Properties predicted by machine learning for known or invented materials (not first-principles results).

compound & symmetry & method & maximum plasma frequency [eV] \\
\hline
SrBa6 & No. 148 & ML-DFT (r2SCAN) & 1.67 \\
TiAg15 & No. 123 & ML-DFT (r2SCAN) & 4.91 \\
Ga3S4 & No. 65 & ML-r2SCAN+rVV10 & 5.29 \\
NiCo4Ga3 & No. 25 & ML-DFT (r2SCAN) & 4.47 \\
Ba2Sr3Ti10Sn5Pt15 & No. 71 & ML-DFT (r2SCAN) & 2.95 \\
Nd3MnBi5 & No. 193 & ML-r2SCAN+rVV10 & 4.40 \\
Sc2CrGa3 & P63/mmc & ML-DFT (r2SCAN) & 2.50 \\
Mg8PtCo2 & No. 71 & ML-DFT (r2SCAN) & 4.00 \\
MnGa2Si & No. 63 & ML-DFT (r2SCAN) & 3.73 \\
YFeH2 & No. 2 & ML-DFT (r2SCAN) & 1.92 \\
manganese & No. 166 & ML-DFT (r2SCAN) & 2.95 \\
Ca5Ge2Bi & No. 140 & ML-r2SCAN+rVV10 & 0.55 \\
In13Pd3 & No. 38 & ML-DFT (r2SCAN) & 5.94 \\
Ca2Ni4ZnSn3 & No. 115 & ML-DFT (r2SCAN) & 4.79 \\
BiPt3O6 & No. 123 & ML-DFT (r2SCAN) & 3.09 \\
YZn3Ga2 & No. 12 & ML-DFT (r2SCAN) & 4.79 \\
La2YMnSi3 & No. 139 & ML-DFT (r2SCAN) & 1.98 \\
Pt3As & No. 59 & ML-DFT (r2SCAN) & 4.98 \\
MnNi12P3 & No. 123 & ML-DFT (r2SCAN) & 2.80 \\
V3In3Cu2Au4 & No. 113 & ML-DFT (r2SCAN) & 2.75 \\
VRuRh4 & No. 65 & ML-DFT (r2SCAN) & 6.36 \\
Ca4Eu8Al6O3 & C2 & ML-DFT (r2SCAN) & 1.15 \\
Li6Ca3Sn5 & No. 71 & ML-DFT (r2SCAN) & 3.54 \\
Sc4Al7Pt36Au3 & No. 25 & ML-DFT (r2SCAN) & 4.18 \\
Hf3Fe2In3 & No. 189 & ML-DFT (r2SCAN) & 4.46 \\
Sr5Cu2Nb5 & No. 12 & ML-DFT (r2SCAN) & 2.49 \\
Hf6PdSn2 & No. 189 & ML-DFT (r2SCAN) & 6.26 \\
V4Zn2TiN & No. 164 & ML-DFT (r2SCAN) & 2.27 \\
Zn2Pd4GeSi & Amm2 & ML-DFT (r2SCAN) & 5.66 \\
HoCoV & No. 62 & ML-DFT (r2SCAN) & 2.53 \\
SrFeCoSi2 & No. 119 & ML-DFT (r2SCAN) & 2.94 \\
La2NiFeN & No. 11 & ML-DFT (r2SCAN) & 2.20 \\